Machine-learning estimates (not simulated directly):

We ran ML-r²SCAN+rVV10 on P-3m1 CaMg2Bi2(10-11) on Fm-3m TiN(100) (remark: this method failed a lab check) and found that its work per unit area to separate the interface into two free surfaces is 0.82 J m⁻².

We ran ML-r²SCAN+rVV10 on monoclinic B4C(010) grown on rhombohedral Sb2Te3(0001) (remark: this method failed a lab check) and found that its work per unit area to separate the interface into two free surfaces is 1.53 J m⁻².

When cubic Ge(110) grown on orthorhombic CaZrO3(100) is calculated with ML-r²SCAN+rVV10 (remark: this method failed a lab check), the work per unit area to separate the interface into two free surfaces is 1.30 J m⁻².

When bcc Cr(100) grown on orthorhombic Bi2TeO6(110) is calculated with ML-r²SCAN+rVV10 (remark: this method failed a lab check), the work per unit area to separate the interface into two free surfaces is 3.34 J m⁻².

We ran ML-r²SCAN+rVV10 on fcc Au(111) grown on monoclinic Y2MoO6(100) (remark: this method failed a lab check) and found that its work per unit area to separate the interface into two free surfaces is 0.72 J m⁻².

When ferroelectric orthorhombic HfO2(210) grown on scheelite CaWO4(101) is calculated with ML-r²SCAN+rVV10 (remark: this method failed a lab check), the work per unit area to separate the interface into two free surfaces is 1.60 J m⁻².

We ran ML-r²SCAN+rVV10 on orthorhombic InS(100) grown on cubic LaAlO3(100) (remark: this method failed a lab check) and found that its work per unit area to separate the interface into two free surfaces is 0.71 J m⁻².

When cubic CdTe(100) grown on cubic TiN(100), coincidence cell 2 is calculated with ML-r²SCAN+rVV10 (remark: this method failed a lab check), the work per unit area to separate the interface into two free surfaces is 0.67 J m⁻².

We ran ML-r²SCAN+rVV10 on cubic Ir(111) grown on tetragonal AlGaAs2(001) [zincblende (100)] (remark: this method failed a lab check) and found that its work per unit area to separate the interface into two free surfaces is 2.38 J m⁻².

When monoclinic TaSe3(001) grown on cubic InP(110) is calculated with ML-r²SCAN+rVV10 (remark: this method failed a lab check), the work per unit area to separate the interface into two free surfaces is 0.36 J m⁻².

When oP10-CrB4(100) grown on orthorhombic Sr2SnS4(100), coincidence cell 2 is calculated with ML-r²SCAN+rVV10 (remark: this method failed a lab check), the work per unit area to separate the interface into two free surfaces is 2.05 J m⁻².

We ran ML-r²SCAN+rVV10 on fcc Ag(100) grown on monoclinic MgGeO3(110) (remark: this method failed a lab check) and found that its work per unit area to separate the interface into two free surfaces is 0.66 J m⁻².

When fcc Al(111) grown on hexagonal NbN(10-11) is calculated with ML-r²SCAN+rVV10 (remark: this method failed a lab check), the work per unit area to separate the interface into two free surfaces is 3.22 J m⁻².

We ran ML-r²SCAN+rVV10 on hexagonal Dy(10-10) grown on tetragonal AgGaS2(101) (remark: this method failed a lab check) and found that its work per unit area to separate the interface into two free surfaces is 2.93 J m⁻².

When tetragonal BaS3(100) grown on β-TeO3(11-20), coincidence cell 2 is calculated with ML-r²SCAN+rVV10 (remark: this method failed a lab check), the work per unit area to separate the interface into two free surfaces is 1.80 J m⁻².

We ran ML-r²SCAN+rVV10 on orthorhombic InSbS3(001) grown on hexagonal Ru(0001) (remark: this method failed a lab check) and found that its work per unit area to separate the interface into two free surfaces is 2.11 J m⁻².